# Approximate values from a learned model (not simulated directly)

compound, space group, functional, wavelength of the reflectance dip [nm]
Y2NiCo4, P-4m2, ML-r²SCAN+rVV10, 492
triclinic ScCoPdIn, P-1, ML-r2SCAN meta-GGA, 510
YScFe4Mg2, P-6m2, ML-r2SCAN meta-GGA, 515
Ca3O4Sn4, I-43m, ML-r2SCAN meta-GGA, 506
orthorhombic Y2PtSi, Amm2, ML-r2SCAN meta-GGA, 512
orthorhombic ScCuP, Pnma, ML-r2SCAN meta-GGA, 521
monoclinic La3Al13Ru3Rh, P21/m, ML-r2SCAN meta-GGA, 570
rhombohedral LaCoSi2, R-3m, ML-r2SCAN meta-GGA, 565
hexagonal CaAgZn4, P-6m2, ML-r2SCAN meta-GGA, 509
monoclinic InSn2SiTe4, P2/m, ML-r²SCAN+rVV10, 506
cubic Al6CuIr2W3, P-43m, ML-r2SCAN meta-GGA, 458
tetragonal Y2MgCoC, P4/mmm, ML-r2SCAN meta-GGA, 605
orthorhombic CaPt4Bi, Amm2, ML-r2SCAN meta-GGA, 507
BaCu2Hf3, Cmcm, ML-r2SCAN meta-GGA, 492
tetragonal BaAg2MgIr, P4/mmm, ML-r2SCAN meta-GGA, 509
tetragonal Zn2Ir3AlAs4, P-4m2, ML-r2SCAN meta-GGA, 522
orthorhombic PdCuAl, Cmcm, ML-r2SCAN meta-GGA, 430
tetragonal IrPdIn4, I4/mcm, ML-r2SCAN meta-GGA, 492
cubic MoCr4Ir, F-43m, ML-r2SCAN meta-GGA, 465
tetragonal WMg14, P42/mnm, ML-r2SCAN meta-GGA, 571
Ir16Si15As, Cm, ML-r2SCAN meta-GGA, 618
tetragonal NbV2Rh3S12, I41md, ML-r2SCAN meta-GGA, 493
orthorhombic BaAg3Ge2, Imma, ML-r2SCAN meta-GGA, 575
orthorhombic YScRh, Pnma, ML-r2SCAN meta-GGA, 518